| crystal | symmetry | system | method | remark | result |
|---|---|---|---|---|---|
| HfO<sub>2</sub>(011) [Pbca]/Na<sub>3</sub>AgO<sub>2</sub>(110) [Ibam] | - | - | ML-r²SCAN+rVV10 with HSE06 band edges | - | hole barrier from the film into the substrate -1.92 eV |
| CaCuCrSe<sub>3</sub> | P2<sub>1</sub>/m, No. 11 | T/K = 300 | ML-r²SCAN | - | κ<sub>L</sub> (isotopically pure) 2.09 W/m-K |
| KMgF<sub>3</sub>(100) [Pm-3m] on GaN(11-20) [P6<sub>3</sub>mc] | - | - | ML-r²SCAN+rVV10 | this method failed a lab check | ideal work of separation (W<sub>sep</sub>) 1.42 J m-2 |
| Na<sub>2</sub>BiInSe<sub>4</sub> | P2/c, No. 13 | - | ML-r²SCAN and r²SCAN+rVV10 | - | high-frequency dielectric constant 8.5 |
| V<sub>2</sub>NbTe<sub>6</sub> | C2/m, No. 12 | - | ML-r²SCAN+D4 | - | modulus of elasticity in shear 17.8 GPa |
| Pb<sub>0.5</sub>Sr<sub>0.5</sub>TiO<sub>3</sub>/PbTi<sub>0.5</sub>Hf<sub>0.5</sub>O<sub>3</sub> heterojunction, (001) orientation, at the in-plane lattice constant of Ba<sub>0.5</sub>Sr<sub>0.5</sub>TiO<sub>3</sub> | - | - | an ML model of a dielectric-dependent hybrid+SOC | this method failed a lab check | hole barrier from the first layer into the second layer 0.05 eV |
| In<sub>0.9375</sub>Ga<sub>0.0625</sub>As<sub>0.3125</sub>P<sub>0.6875</sub>/AlAs heterojunction, (001) orientation, at the in-plane lattice constant of InP | - | - | ML-HSE06+SOC | this method failed a lab check | hole barrier from the first layer into the second layer 0.13 eV |
| Sc<sub>9</sub>V<sub>4</sub>As<sub>2</sub>O<sub>3</sub>(1 0 2) surface | Amm2, No. 38 | - | ML-GGA-PBEsol | - | E<sub>vac</sub> − E<sub>F</sub> 3.31 eV |
| Ca<sub>0.5</sub>Sr<sub>0.5</sub>SnO<sub>3</sub>/La<sub>0.5</sub>Bi<sub>0.5</sub>In<sub>0.5</sub>Lu<sub>0.5</sub>O<sub>3</sub> heterojunction, (001) orientation, at the in-plane lattice constant of LaGaO<sub>3</sub> | - | - | an ML model of a dielectric-dependent hybrid+SOC | this method failed a lab check | electron barrier from the first layer into the second layer 0.84 eV |
| Nb<sub>5</sub>Si<sub>3</sub>Se | P6<sub>3</sub>/mcm, No. 193 | - | ML-r²SCAN, quasi-harmonic to first order | - | direction-averaged linear expansion coefficient α<sub>L</sub>(300 K) computed with the r2SCAN functional 7.7 ppm/K |
| radium selenide | Cm, No. 8 | - | ML-r²SCAN+rVV10 | - | hole effective mass m<sub>p</sub>* 1.00 m_0 |
| ordered Cs<sub>1.5</sub>K<sub>1.5</sub>CoP<sub>2</sub>O<sub>8</sub> | P-1, No. 2 | - | ML-r²SCAN | - | m<sub>e</sub>* 40 m_0 |
| SrYMg<sub>2</sub>Ni<sub>8</sub>(11-26) surface | R3m, No. 160 | - | ML-r²SCAN | - | E<sub>surf</sub> 1.52 J m-2 |
| amorphous Ga66Ir34 oxynitride with 34% N | - | - | ML-HSE | a learned potential made the glass | estimated E<sub>gap</sub> (incl. tail states) 2.99 eV |
| YMgAg<sub>4</sub>Al<sub>2</sub>(11-23) surface | R-3m, No. 166 | - | ML-r²SCAN | - | E<sub>vac</sub> − E<sub>F</sub> 3.83 eV |
| K3TcO3 | Cmcm | - | ML-r²SCAN | - | m<sub>e</sub>* 14.2 m_0 |
| melt-quenched amorphous Zr<sub>0.34</sub>Si<sub>0.29</sub>Al<sub>0.2</sub>Sc<sub>0.17</sub>O<sub>1.81</sub> | - | - | ML-r²SCAN+rVV10 | a learned potential made the glass | Young's modulus of elasticity 112 GPa |
| a-Co<sub>0.65</sub>Y<sub>0.35</sub> | - | - | ML-r²SCAN | a learned potential made the glass | density 6.50 g/cc |
| CsLa<sub>4</sub>AuO<sub>8</sub> | Cmmm, No. 65 | - | ML-r²SCAN | - | E<sub>f</sub> -2.90 eV atom⁻¹ |
| CrSi2 | P6222 | Sn on Si's site, in the growth that favours it most | ML-r²SCAN with HSE06 band edges | further charges may be stable | energy of defect formation with the Fermi level at the gap centre 2.26 eV |
| MnFe<sub>3</sub>Al<sub>4</sub> | P4/mmm, No. 123 | - | ML-r²SCAN | - | ω<sub>p</sub> 3.10 eV |
| Nb<sub>3</sub>Se<sub>4</sub>(10-10) [P6<sub>3</sub>/m] on HfRu(110) [Pm-3m] | - | - | ML-r²SCAN+rVV10 | this method failed a lab check | ideal work of separation (W<sub>sep</sub>) 2.19 J m-2 |
| a-Zn<sub>0.6</sub>Dy<sub>0.4</sub>O<sub>0.87</sub>N<sub>0.22</sub> gate dielectric on 4H-SiC | - | - | ML-r²SCAN with hybrid band edges | a learned potential made the glass; this method failed a lab check; 4f levels left out | electron barrier from the semiconductor into the insulator -1.16 eV |
| SnSb<sub>2</sub>Te<sub>4</sub>(0001) [R-3m]/IrF<sub>3</sub>(0001) [R-3c] | - | - | ML-r²SCAN+rVV10 with HSE06 band edges | - | hole barrier from the film into the substrate 0.76 eV |
| Sc<sub>5</sub>Ag<sub>6</sub>Sn<sub>3</sub>Hg<sub>3</sub>Te<sub>13</sub>Se<sub>4</sub> | P3m1, No. 156 | - | ML-r²SCAN+rVV10 | - | E<sub>f</sub> -0.66 eV atom⁻¹ |
| 1L MoSSe (S side down) supported on Cu<sub>3</sub>Au(111) | - | - | ML-r²SCAN+rVV10 with HSE06 band edges | this method failed a lab check | electron injection barrier 0.39 eV |
| PtGe<sub>2</sub>/GaN(000-1) Schottky contact | - | - | ML-r²SCAN | - | specific interfacial energy 1.42 J m-2 |
| SrPt<sub>6</sub>O<sub>13</sub> | C2/m, No. 12 | - | ML-r²SCANh | - | static dielectric constant ε<sub>0</sub> 9.7 |
| Ba<sub>3</sub>Sr<sub>3</sub>Ca | C2/m, No. 12 | - | ML-r²SCAN+rVV10 | - | estimated energy band gap 0.00 eV |
| PdGe/ZnO(0001) Schottky contact | - | - | ML-r²SCAN with HSE06 band edges | this method failed a lab check | electron injection barrier 0.20 eV |
| amorphous Ge37P24Bi39 | - | - | ML-r²SCAN with HSE06's shift | a learned potential made the glass; this method failed a lab check | estimated Tauc gap energy E<sub>T</sub> 0.49 eV |
| CaGe<sub>2</sub>S<sub>5</sub> | C2/c, No. 15 | - | ML-r²SCAN | without LO-TO splitting | ω<sub>max</sub>(Γ) 451 1/cm |